| Formula | Symmetry | Case | Functional | Result |
|---|---|---|---|---|
| Al$_4$In$_3$Cu$_5$O$_{13}$ | P1, triclinic | temperature: 300 | ML-r2SCAN meta-GGA | isotope-pure κ$_{ph}$ at room temperature, averaged over directions (BTE, r2SCAN) 7.6 W m-1 K-1 |
| spinel Tm$_2$CdS$_4$ | - | at 300 K | ML-r2SCAN meta-GGA | k$_L$ (no isotope scattering) 6.4 W m-1 K-1 |
| Na$_5$Mn$_2$O$_4$Br | I4mm, tetragonal | at 300 K | ML-r2SCAN meta-GGA | k$_L$ (no isotope scattering) 2.05 W m-1 K-1 |
| CdZrV$_2$O$_8$ | Pnma, orthorhombic | at 300 K | ML-r2SCAN meta-GGA | k$_L$ (no isotope scattering) 2.03 W m-1 K-1 |
| CrSeO$_4$ | Cmcm, orthorhombic | at 300 K | ML-r2SCAN+U | k$_L$ (no isotope scattering) 13.3 W m-1 K-1 |
| SrCdNiBr$_6$ | P2/m, monoclinic | at 300 K | ML-r2SCAN+rVV10 | k$_L$ (no isotope scattering) 1.01 W m-1 K-1 |
| Si$_{10}$C$_9$ | C222, orthorhombic | at 300 K | ML-r2SCAN meta-GGA | k$_L$ (no isotope scattering) 198 W m-1 K-1 |
| CsEuCr$_2$O$_8$ | P$\bar{3}$m1, trigonal | at 300 K | ML-r2SCAN meta-GGA | k$_L$ (no isotope scattering) 1.15 W m-1 K-1 |
| LaEr$_3$S$_6$ | P2$_1$/m, monoclinic | temperature: 300 | ML-r2SCAN meta-GGA | isotope-pure κ$_{ph}$ at room temperature, averaged over directions (BTE, r2SCAN) 3.5 W m-1 K-1 |
| Sr$_2$La$_3$Y$_2$TlO$_{11}$ | P2, monoclinic | - | ML-r2SCAN meta-GGA | isotope-pure κ$_{ph}$ at room temperature, averaged over directions (BTE, r2SCAN) 2.28 W m-1 K-1 |
| Ho$_2$TeS$_2$ | Immm, orthorhombic | - | ML-r2SCAN meta-GGA | isotope-pure κ$_{ph}$ at room temperature, averaged over directions (BTE, r2SCAN) 4.4 W m-1 K-1 |
| Na3BiCl6 | P-31c | at 300 K | ML-r2SCAN+U | k$_L$ (no isotope scattering) 0.68 W m-1 K-1 |
| UOCl3 | P42/mnm | at 300 K | ML-r2SCAN+rVV10 | k$_L$ (no isotope scattering) 2.20 W m-1 K-1 |
| Nd2NiMnO6 | P21/c | at 300 K | ML-r2SCAN+U | k$_L$ (no isotope scattering) 6.2 W m-1 K-1 |
| Al$_8$SiO$_{14}$ | Pmc2$_1$, orthorhombic | - | ML-r2SCAN meta-GGA | isotope-pure κ$_{ph}$ at room temperature, averaged over directions (BTE, r2SCAN) 15.9 W m-1 K-1 |
| Ca$_2$AlRhO$_5$ | Cmc2$_1$, orthorhombic | temperature: 300 | ML-r2SCAN meta-GGA | isotope-pure κ$_{ph}$ at room temperature, averaged over directions (BTE, r2SCAN) 7.0 W m-1 K-1 |
| AgCuSb$_2$S$_4$ | P2$_1$/m, monoclinic | temperature: 300 | ML-r2SCAN meta-GGA | isotope-pure κ$_{ph}$ at room temperature, averaged over directions (BTE, r2SCAN) 0.90 W m-1 K-1 |
| Ba$_3$GeO$_5$ | P$\bar{4}$3m, cubic | - | ML-r2SCAN meta-GGA | isotope-pure κ$_{ph}$ at room temperature, averaged over directions (BTE, r2SCAN) 1.50 W m-1 K-1 |
| MgZn$_2$Hg$_4$Te$_5$Se$_2$ | P2$_1$/c, monoclinic | at 300 K | ML-r2SCAN meta-GGA | k$_L$ (no isotope scattering) 0.43 W m-1 K-1 |
| Na$_2$UO$_4$ | Fd$\bar{3}$m, cubic | at 300 K | ML-r2SCAN meta-GGA | k$_L$ (no isotope scattering) 4.2 W m-1 K-1 |
| 6H-perovskite Ba$_3$CaRu$_2$O$_9$ | - | at 300 K | ML-r2SCAN+U | k$_L$ (no isotope scattering) 1.92 W m-1 K-1 |
| PrSI | R3m, rhombohedral | at 300 K | ML-r2SCAN+rVV10 | k$_L$ (no isotope scattering) 2.60 W m-1 K-1 |
| Fe2As2O7 | P21/c | at 300 K | ML-r2SCAN+U | k$_L$ (no isotope scattering) 1.87 W m-1 K-1 |
| ZnMn$_3$S$_7$ | R$\bar{3}$, rhombohedral | at 300 K | ML-r2SCAN+U | k$_L$ (no isotope scattering) 8.9 W m-1 K-1 |
| AuCoF$_6$ | R$\bar{3}$, rhombohedral | at 300 K | ML-r2SCAN meta-GGA | k$_L$ (no isotope scattering) 6.4 W m-1 K-1 |
| BaPuCr$_2$HgO$_8$ | P$\bar{4}$m2, tetragonal | at 300 K | ML-r2SCAN+U | k$_L$ (no isotope scattering) 4.0 W m-1 K-1 |
| KAs | P2$_1$2$_1$2$_1$, orthorhombic | - | ML-r2SCAN+rVV10 | isotope-pure κ$_{ph}$ at room temperature, averaged over directions (BTE, r2SCAN) 0.75 W m-1 K-1 |
| Na$_2$Sb$_4$O$_{11}$ | R$\bar{3}$c, rhombohedral | - | ML-r2SCAN meta-GGA | isotope-pure κ$_{ph}$ at room temperature, averaged over directions (BTE, r2SCAN) 3.4 W m-1 K-1 |
| Be$_5$Ti$_2$Si$_3$N$_{10}$ | P$\bar{4}$m2, tetragonal | temperature: 300 | ML-r2SCAN meta-GGA | isotope-pure κ$_{ph}$ at room temperature, averaged over directions (BTE, r2SCAN) 96 W m-1 K-1 |
| Co$_4$B$_2$MoSe$_2$O$_{18}$ | I4cm, tetragonal | at 300 K | ML-r2SCAN+U | k$_L$ (no isotope scattering) 8.4 W m-1 K-1 |
| CaHgSi$_2$P$_4$ | P3, trigonal | at 300 K | ML-r2SCAN meta-GGA | k$_L$ (no isotope scattering) 1.41 W m-1 K-1 |
| NdSCl | P4/nmm | at 300 K | ML-r2SCAN+rVV10 | k$_L$ (no isotope scattering) 4.1 W m-1 K-1 |